Rough figures, taken from calculations and perturbed at random

| formula | space group | case | theory | remark | result |
|---|---|---|---|---|---|
| monoclinic HfO2 | P21/c | Si on Hf's site next to Ti on Hf's site | approximate HSE06 | some electrons of Si_Hf–Ti_Hf(-3) may be the host's own | transition level above valence band (-2/-3) 5.14 eV |
| 4H-carborundum | - | S substitutional on C neighboring a Ti substitutional on Si | approximate HSE06 | - | transition level above valence band (+2/+1) 1.59 eV |
| cubic diamond (carbon) | - | B on a lattice site neighboring Si on a lattice site | approximate HSE06 | - | transition level above valence band (0/-1) 1.28 eV |
| bixbyite indium sesquioxide | Ia-3, #206 | Ti substitutional on In neighboring a Zn substitutional on In | approximate HSE06 | - | transition level above valence band (+1/0) 0.64 eV |